{"compound": "InGa2As3", "space_group": "#9", "method": "ML-r2SCAN+rVV10 and r2SCAN", "longitudinal d_max [pC/N]": 1.7}
{"compound": "Zn2CO4", "space_group": "#121", "method": "ML-r2SCAN", "longitudinal d_max [pC/N]": 6.6}
{"compound": "ordered Mg0.5Zn1.5GaSbO6", "space_group": "#1", "method": "ML-r2SCAN", "longitudinal d_max [pC/N]": 2.9}
{"compound": "CrTa3(PO4)6", "space_group": "#146", "method": "ML-r2SCAN+U and HSE06", "longitudinal d_max [pC/N]": 1.6}